Values estimated by a neural network for possibly hypothetical materials (not calculations)

We ran ML-DFT (r2SCAN) on a largely disordered IrMg gate on a-ZrO2 (remark: a learned potential made the glass) and found that its work of separation W_sep without relaxation is 3.94 J m-2. We ran ML-hybrid DFT (HSE06) on SrRh(AsO4)2 (No. 12) and found that its predicted band gap is 1.77 eV.